Estimates for ideal, clean interfaces

estimated r2SCAN+rVV10 gives a film of Fe(110) on Al-terminated Ti2AlC(0001) (211 MAX type) (remark: this method has passed no lab check, and failed one on pairs that react) a work of separation of 3.9 J/m².
estimated r2SCAN+rVV10 gives orthorhombic YGe(001) on an orthorhombic Co2Si(001) substrate a work of separation of 2.6 J/m².
estimated r2SCAN+rVV10 gives ilmenite-type CaSnO3(01-12) on a rhombohedral RbSmO2(0001) substrate a work of separation of 0.3 J/m².
estimated r2SCAN+rVV10 gives Pm-3m VIr3(110) on P-3m1 PtSe2(0001) a work of separation of 2 J/m².
estimated r2SCAN+rVV10 gives P-421c Pd4Se(100) on R-3m CaCN2(11-20) (remark: this method failed a lab check: work of separation) a work of separation of 1 J/m².
estimated r2SCAN+rVV10 gives hexagonal NbSe2(0001) on a rhombohedral Te4O9(0001) substrate (remark: this method failed a lab check: work of separation) a work of separation of 0.3 J/m².
estimated r2SCAN+rVV10 gives Fm-3m HfO2(110) on P63/mmc MoTe2(0001) a work of separation of 0.5 J/m².
estimated r2SCAN+rVV10 predicts that fcc Rh(111) on an orthorhombic GdAlO3(110) substrate (remark: this method failed a lab check: work of separation) has a work of separation of 1.5 J/m².
estimated r2SCAN+rVV10 predicts that orthorhombic Cu2GeTe3(010) on a hexagonal NiAs(10-10) substrate has a work of separation of 0.6 J/m².
estimated r2SCAN+rVV10 gives I4/mcm Zr2Si(101) on F-43m ZnS(110) (remark: this method failed a lab check: work of separation) a work of separation of 1.8 J/m².
estimated r2SCAN+rVV10 predicts that L21 Co2FeAl(110) on a rhombohedral CuGaO2(01-12) substrate (remark: this method failed a lab check: work of separation) has a work of separation of 1.7 J/m².
estimated r2SCAN+rVV10 gives cubic ZrMo2(100) on a tetragonal BaHI(001) substrate (remark: this method failed a lab check: work of separation) a work of separation of 0.8 J/m².
estimated r2SCAN+rVV10 gives fcc Au(100) on a cubic LaSb(100) substrate a work of separation of 1.8 J/m².
estimated r2SCAN+rVV10 predicts that a film of Ga(010) on KCl(110) (rock salt type) (remark: this method failed a lab check: a work of adhesion's change between two substrates) has a work of separation of 0.4 J/m².
estimated r2SCAN+rVV10 predicts that SiO2(100) (P41212) on a rhombohedral RbLuO2(10-14) substrate has a work of separation of 2 J/m².
estimated r2SCAN+rVV10 predicts that cubic YIr2(110) on an orthorhombic Sb2S3(101) substrate (remark: this method failed a lab check: work of separation) has a work of separation of 2.4 J/m².
estimated r2SCAN+rVV10 predicts that rhombohedral KLaTe2(0001) on a tetragonal Pr2O2Te(103) substrate has a work of separation of 0.3 J/m².
estimated r2SCAN+rVV10 gives Heusler Co2MnSn(100) on a hexagonal perovskite Ba5Nb4O15(0001) substrate (remark: this method failed a lab check: work of separation) a work of separation of 1.2 J/m².
estimated r2SCAN+rVV10 predicts that tetragonal BaNb4O6(001) on a hexagonal CdSe(10-10) substrate (remark: this method failed a lab check: work of separation) has a work of separation of 0.7 J/m².
estimated r2SCAN+rVV10 gives Cmce CoGe2(201) on R-3m Ba3As2O8(01-12) (remark: this method failed a lab check: work of separation) a work of separation of 0.6 J/m².
estimated r2SCAN+rVV10 predicts that orthorhombic TiSi(210) on a cubic LuPd(110) substrate has a work of separation of 2.5 J/m².
estimated r2SCAN+rVV10 predicts that orthorhombic Pd3Te2(010) on a chalcopyrite MgGeP2(110) substrate (remark: this method failed a lab check: work of separation) has a work of separation of 1.2 J/m².
estimated r2SCAN+rVV10 gives rhombohedral Ti8C5(01-15) on a bcc Ta(100) substrate a work of separation of 3.5 J/m².
estimated r2SCAN+rVV10 predicts that rhombohedral Ti2O3(01-12) on a 4H SiC(11-20) substrate (remark: this method failed a lab check: work of separation) has a work of separation of 2.6 J/m².
estimated r2SCAN+rVV10 gives monoclinic Co2Al9(001) on a tetragonal PdHg(111) substrate a work of separation of 3.2 J/m².
estimated r2SCAN+rVV10 gives tetragonal Sr2Nb5O9(001) on a sulvanite-type Cu3TaTe4(100) substrate (remark: this method failed a lab check: work of separation) a work of separation of 1.1 J/m².
estimated r2SCAN+rVV10 predicts that Pnma ZrGe(110) on P6222 TaGe2(10-10) has a work of separation of 2.5 J/m².
estimated r2SCAN+rVV10 gives Pm-3m PdCu3(100) on P6/mmm LaGa2(0001) a work of separation of 3.1 J/m².
estimated r2SCAN+rVV10 predicts that orthorhombic LiC(101) on a trigonal Rb2PtC2(10-10) substrate has a work of separation of 0.3 J/m².
estimated r2SCAN+rVV10 predicts that tetragonal Hf3Te2(001) on a tetragonal Mn3Ga(001) substrate has a work of separation of 1.5 J/m².
estimated r2SCAN+rVV10 predicts that P4mm BaTiO3(110) on C2/c BiVO4(11-1) has a work of separation of 0.8 J/m².
estimated r2SCAN+rVV10 predicts that R-3m Ba3V2O8(01-12) on Pnma SrCO3(001) has a work of separation of 0.8 J/m².